Learned estimates of DFT results for known or invented materials.

a-SiO2 covered by crystalline Mo3Ni by ML-r²SCAN (remark: a learned potential made the glass) → work of separation W_sep without relaxation 1.56 J/m2
a-ZrO2 covered by MnAg by ML-r²SCAN (remark: a learned potential made the glass) → work of separation W_sep without relaxation 0.60 J/m2